## Ir(111)–1L-WSSe (Se side down) interface
ML-r2SCAN+rVV10 with HSE06 band edges results
remark: this method failed a lab check
Schottky barrier to the conduction band: 1.15 eV

## As(01-12)–1L-PdSe2 interface
ML-r2SCAN+rVV10 with HSE06 band edges results
remark: this method failed a lab check
Schottky barrier to the conduction band: 0.88 eV

## PdBi2–1L-PtTe2 interface
ML-r2SCAN+rVV10 with HSE06 band edges results
remark: this method failed a lab check
Schottky barrier to the conduction band: 0.54 eV

## Bi(01-12)–1L-Sb2Te3 interface
ML-r2SCAN+rVV10 with HSE06 band edges results
remark: this method failed a lab check
Schottky barrier to the conduction band: -0.15 eV

## Sb(0001)–1L-BiOCl interface
ML-r2SCAN+rVV10 with HSE06 band edges results
remark: this method failed a lab check
Schottky barrier to the conduction band: -0.04 eV

## RuO2(110)–1L-h-BN interface
ML-r2SCAN+rVV10 with HSE06 band edges results
remark: this method failed a lab check
Schottky barrier to the conduction band: 3.91 eV

## Cr(100)–1L-HfSe2 interface
ML-r2SCAN+rVV10 with HSE06 band edges results
remark: this method failed a lab check
Schottky barrier to the conduction band: 0.33 eV

## IrTe2–1L-ZrNCl interface
ML-r2SCAN+rVV10 with HSE06 band edges results
remark: this method failed a lab check
Schottky barrier to the conduction band: 0.45 eV

## AuIn2(111)–1L-WSSe (S side down) interface
ML-r2SCAN+rVV10 with HSE06 band edges results
remark: this method failed a lab check
Schottky barrier to the conduction band: 0.42 eV

## TiSe2–1L-BiOCl interface
ML-r2SCAN+rVV10 with HSE06 band edges results
remark: this method failed a lab check
Schottky barrier to the conduction band: 0.79 eV

## Ni(111)–1L-HfSe2 interface
ML-r2SCAN+rVV10 with HSE06 band edges results
remark: this method failed a lab check
Schottky barrier to the conduction band: 0.23 eV

## Pd(111)–1L-GeS interface
ML-r2SCAN+rVV10 with HSE06 band edges results
remark: this method failed a lab check
Schottky barrier to the conduction band: 1.07 eV